Machine-learning estimates, not calculations

compound  space group  case  functional  remark  result
4H-SiC  P6_3mc, No. 186  Au on the C site next to vanadium on the C site  ML-predicted HSE06  -  pairing energy (positive if bound) for (Au_C-vanadium_C)⁻ from Au_C⁻ + vanadium_C⁰ 1.33 eV
tetragonal SnO2  P4_2/mnm, No. 136  diffusion of interstitial As, rutile, q = -1  estimated r2SCAN  -  migration barrier 0.88 eV
alpha-Al2O3  -  Cl–Mn defect pair (Cl_i–Mn_i)  estimated HSE06  -  pairing energy (positive if bound) for neutral defects 2.26 eV
wurtzite GaN  -  In–K defect pair (In_Ga–K_Ga)  estimated HSE06  shallow levels aren't counted  (0/−) charge transition level above the VBM 1.13 eV
hexagonal WS2  P6_3/mmc, No. 194  diffusion of interstitial Cr, bulk 2H, q = +1  ML-predicted HSE06  -  migration barrier 0.93 eV
monoclinic ZrO2  -  C–O defect pair (C_Zr–O_i)  ML-HSE06  -  pairing energy (positive if bound) for (C_Zr-O_i)⁶⁻ from C_Zr⁴⁻ + O_i²⁻ -0.47 eV
orthorhombic HfO2  Pca2_1, No. 29  Nb–Si defect pair (Nb_Hf–Si_Hf)  ML-HSE06  -  pairing energy (positive if bound) for (Nb_Hf-Si_Hf)⁰ from Nb_Hf⁰ + Si_Hf⁰ 0.17 eV
zinc-blende AlAs  F-43m, No. 216  Ta–O defect pair (Ta_Al–O_i)  estimated HSE06  -  pairing energy (positive if bound) for (Ta_Al-O_i)²⁺ from Ta_Al²⁺ + O_i⁰ 0.28 eV